Estimates for ideal, clean interfaces

Compound  Theory  Work of separation [J/m²]
C2/m TaTe2(20-1) on P6/mmm ZrB2(0001)  ML-estimated r2SCAN+rVV10  2.13